Properties predicted by machine learning for known or invented materials (not first-principles results)

| crystal | functional | remark | work of separation [J/m²] |
|---|---|---|---|
| bilayer CuS | ML-r2SCAN+rVV10 | this method failed a lab check | 0.38 |
| 2L-Pd2TlSe3 | ML-r2SCAN+rVV10 | this method failed a lab check | 0.53 |
| 2L-V2Te2O7F2 | ML-r2SCAN+rVV10 | this method failed a lab check | 0.79 |
| 2L-NiAs2O4 | ML-r2SCAN+rVV10 | this method failed a lab check | 0.34 |
| 2L-CoTe2 | ML-r2SCAN+rVV10 | this method failed a lab check | 0.79 |
| 2L-Sb2Se2S | ML-r2SCAN+rVV10 | this method failed a lab check | 0.30 |
| bilayer TaRhSe4 | ML-r2SCAN+rVV10 | this method failed a lab check | 0.34 |
| 2L-BiS2 | ML-r2SCAN+rVV10 | this method failed a lab check | 0.37 |
| 2L-Nb2Pd3Se5 | ML-r2SCAN+rVV10 | this method failed a lab check | 0.38 |
| bilayer TaRuTe4 | ML-r2SCAN+rVV10 | this method failed a lab check | 0.36 |
| 2L-TaNi2Se3 | ML-r2SCAN+rVV10 | this method failed a lab check | 0.34 |
| 2L-Re3Se4Cl | ML-r2SCAN+rVV10 | this method failed a lab check | 0.34 |
| 2L-SbI3 | ML-r2SCAN+rVV10 | this method failed a lab check | 0.19 |
| bilayer Ga2I5 | ML-r2SCAN+rVV10 | this method failed a lab check | 0.18 |
| 2L-NaB(OH)4 | ML-r2SCAN+rVV10 | this method failed a lab check | 0.56 |
| 2L-NbInTe4 | ML-r2SCAN+rVV10 | this method failed a lab check | 0.32 |
| 2L-Sb2Se3 | ML-r2SCAN+rVV10 | this method failed a lab check | 0.30 |
| 2L-CuC2S2O6F6 | ML-r2SCAN+rVV10 | this method failed a lab check | 0.16 |
| 2L-InPS4 | ML-r2SCAN+rVV10 | this method failed a lab check | 0.24 |
| 2L-SbNi2Te3 | ML-r2SCAN+rVV10 | this method failed a lab check | 0.54 |
| 2L-InAgCl4 | ML-r2SCAN+rVV10 | this method failed a lab check | 0.22 |
| 2L-LuLaTe6 | ML-r2SCAN+rVV10 | this method failed a lab check | 0.38 |
| 2L-CaMgP2Se6 | ML-r2SCAN+rVV10 | this method failed a lab check | 0.22 |
| HfNI homobilayer (parent space group 59) | ML-r2SCAN+rVV10 | this method failed a lab check | 0.28 |
| 2L-VI2 | ML-r2SCAN+rVV10 | this method failed a lab check | 0.21 |
| 2L-AuAgCl4 | ML-r2SCAN+rVV10 | this method failed a lab check | 0.23 |
| 2L-Nb3Se4 | ML-r2SCAN+rVV10 | this method failed a lab check | 0.39 |
| 2L-RhNiTe4 | ML-r2SCAN+rVV10 | this method failed a lab check | 0.74 |
| 2L-La2TeI2 | ML-r2SCAN+rVV10 | this method failed a lab check | 0.21 |
| 2L-CrOBr | ML-r2SCAN+rVV10 | this method failed a lab check | 0.25 |
| 2L-MnBi2Se4 | ML-r2SCAN+rVV10 | this method failed a lab check | 0.30 |
| 2L-CaCl2O4 | ML-r2SCAN+rVV10 | this method failed a lab check | 0.31 |